Values estimated by a neural network for possibly hypothetical materials (not calculations).

We ran ML-r2SCAN+U and HSE06 on NiO5Sn2 (Fdd2, orthorhombic) and found that its total (electronic + ionic) dielectric constant is 11.
When Ca2LaO7Ru (P42/m, tetragonal) is calculated with ML-PBEsol+U, the total (electronic + ionic) dielectric constant is 33.
We ran ML-r2SCAN on CdPt(CN)4 (P42/mcm) and found that its total (electronic + ionic) dielectric constant is 4.1.
We ran ML-r2SCANh on O5SnZr2 (Pmmn, orthorhombic) and found that its total (electronic + ionic) dielectric constant is 26.
We ran ML-r2SCAN and HSE06 on SrV2O6 (Pnma) and found that its total (electronic + ionic) dielectric constant is 15.
We ran ML-r2SCAN+U and HSE06 on CrNb3(PO4)6 (R3) and found that its total (electronic + ionic) dielectric constant is 10.
We ran ML-r2SCAN+rVV10 and HSE06 on Mg2P2Se6 (C2/m, monoclinic) and found that its total (electronic + ionic) dielectric constant is 8.
When AgSnF5 (C2/c) is calculated with ML-r2SCAN, the total (electronic + ionic) dielectric constant is 6.0.